CaGa₂Sb₂Pd₉Rh (space group P4mm) was studied in ML-PBEsol with spin–orbit coupling, where its ρ(300 K) equals 22.0 μΩ-cm.
Within ML-r²SCAN, La2Pd6Zn (space group P-3m1) is found to have a ρ(300 K) of 16.3 μΩ-cm.
InZr6N4 (space group R-3m) was studied in ML-r²SCAN, where its ρ(300 K) equals 61 μΩ-cm.
Within ML-PBEsol, Sc4GaAlN2 (space group P-6m2) is found to have a ρ(300 K) of 23.2 μΩ-cm.
Hf₅Se₄ (space group R3) was studied in ML-PBEsol, where its ρ(300 K) equals 86 μΩ-cm.
Within ML-r²SCAN, Mg₂Y (space group P6₃/mmc) is found to have a ρ(300 K) of 45.9 μΩ-cm.
Al₂Mn₅Si₃ (space group P3̄1m) was studied in ML-r²SCAN, where its ρ(300 K) equals 51 μΩ-cm.
Tm2NiO (space group P321) was studied in ML-r²SCAN, where its ρ(300 K) equals 85 μΩ-cm.
IrMg₃Si₃ (space group C2/m) was studied in ML-PBEsol, where its ρ(300 K) equals 30.8 μΩ-cm.
Within ML-r²SCAN, Ni8RuSe8 (space group Fm-3m) is found to have a ρ(300 K) of 51 μΩ-cm.
Within ML-PBEsol with spin–orbit coupling, Mg₂Pd₃ (space group R32) is found to have a ρ(300 K) of 8.9 μΩ-cm.
In₄Co (space group I4/mmm) was studied in ML-r²SCAN, where its ρ(300 K) equals 17.7 μΩ-cm.
Within ML-r²SCAN, AsRu (space group P63/mmc) is found to have a ρ(300 K) of 37.7 μΩ-cm.
Within ML-r²SCAN, InMgHo (space group P6̄2m) is found to have a ρ(300 K) of 33.6 μΩ-cm.
Within ML-r²SCAN, ReCo₂NbB₂ (space group Im3̄m) is found to have a ρ(300 K) of 43.3 μΩ-cm.
Within ML-PBEsol with spin–orbit coupling, TaNb3Cr3BiSe2S6 (space group P4mm) is found to have a ρ(300 K) of 63 μΩ-cm.